{"compound": "Cu3Au(111)/VN(001) interface", "method": "ML-r2SCAN+rVV10", "remark": "this method failed a lab check", "work of separation [J/m²]": 1.69}
{"compound": "Be(0001)/α-cristobalite-type SiO2(101) interface", "method": "ML-r2SCAN+rVV10", "remark": "this method failed a lab check", "work of separation [J/m²]": 0.19}
{"compound": "Pd(111) on V-ended VB2(0001) (aluminium diboride structure)", "method": "ML-r2SCAN+rVV10", "remark": "this method failed a lab check", "work of separation [J/m²]": 5.44}
{"compound": "Ag(001)/K-terminated KMgF3(001) interface", "method": "ML-r2SCAN+rVV10", "remark": "this method failed a lab check", "work of separation [J/m²]": 0.30}
{"compound": "Co(0001)/Si-terminated Mo5Si3(110) interface", "method": "ML-r2SCAN+rVV10", "remark": "this method failed a lab check", "work of separation [J/m²]": 3.77}
{"compound": "Nb(110)/MgWO4(010) interface", "method": "ML-r2SCAN+rVV10", "remark": "this method failed a lab check", "work of separation [J/m²]": 1.48}
{"compound": "TiN(001)/Co-terminated CoSi(111) interface", "method": "ML-r2SCAN+rVV10", "remark": "this method failed a lab check", "work of separation [J/m²]": 2.24}
{"compound": "Na(110)/VB(111) interface", "method": "ML-r2SCAN+rVV10", "remark": "this method failed a lab check", "work of separation [J/m²]": 1.40}
{"compound": "Pt(001)/RuO2(110) interface", "method": "ML-r2SCAN+rVV10", "remark": "this method failed a lab check", "work of separation [J/m²]": 2.05}
{"compound": "TiN(001)/Al-terminated Ta2AlC(0001) interface", "method": "ML-r2SCAN+rVV10", "remark": "this method failed a lab check", "work of separation [J/m²]": 1.76}
{"compound": "Ni(001)/MoSi-terminated Mo3Si(001) interface", "method": "ML-r2SCAN+rVV10", "remark": "this method failed a lab check", "work of separation [J/m²]": 4.53}
{"compound": "Sr(111)/W-terminated W2B(001) interface", "method": "ML-r2SCAN+rVV10", "remark": "this method failed a lab check", "work of separation [J/m²]": 2.15}
{"compound": "La(111)/ZrO2-terminated BaZrO3(001) interface", "method": "ML-r2SCAN+rVV10", "remark": "this method failed a lab check", "work of separation [J/m²]": 1.54}
{"compound": "Os(0001)/MgTiO3(10−14) interface", "method": "ML-r2SCAN+rVV10", "remark": "this method failed a lab check", "work of separation [J/m²]": 1.37}
{"compound": "CuPd(110)/Al-terminated Nb2AlC(0001) interface", "method": "ML-r2SCAN+rVV10", "remark": "this method failed a lab check", "work of separation [J/m²]": 4.07}
{"compound": "Ru(0001)/Pd2Si(0001) interface", "method": "ML-r2SCAN+rVV10", "remark": "this method failed a lab check", "work of separation [J/m²]": 3.68}
{"compound": "Li(110)/WC-terminated W2C(110) interface", "method": "ML-r2SCAN+rVV10", "remark": "this method failed a lab check", "work of separation [J/m²]": 2.68}
{"compound": "CuAu(101)/WSi2(101) interface", "method": "ML-r2SCAN+rVV10", "remark": "this method failed a lab check", "work of separation [J/m²]": 2.84}
{"compound": "Nb(110)/C49-type TiSi2(010) interface", "method": "ML-r2SCAN+rVV10", "remark": "this method failed a lab check", "work of separation [J/m²]": 4.10}
{"compound": "Os(0001)/4H-type SiC(10−10) interface", "method": "ML-r2SCAN+rVV10", "remark": "this method failed a lab check", "work of separation [J/m²]": 3.58}
{"compound": "Ag(001)/YB2(10−11) interface", "method": "ML-r2SCAN+rVV10", "remark": "this method failed a lab check", "work of separation [J/m²]": 2.09}
{"compound": "Al(111) on CaZrO3(001) (orthorhombic perovskite structure)", "method": "ML-r2SCAN+rVV10", "remark": "this method failed a lab check", "work of separation [J/m²]": 1.26}
{"compound": "Cd(0001)/LiYF4(112) interface", "method": "ML-r2SCAN+rVV10", "remark": "this method failed a lab check", "work of separation [J/m²]": 0.31}
{"compound": "Ir(111)/MoSi2(110) interface", "method": "ML-r2SCAN+rVV10", "remark": "this method failed a lab check", "work of separation [J/m²]": 5.07}